# Values estimated by a neural network for materials that may not exist

ML-r²SCAN+rVV10 gives an orthorhombic NiGe(101)/tetragonal Zr₂Si(001) junction (remark: this method failed a lab check) a work of separation of 3.93 J/m².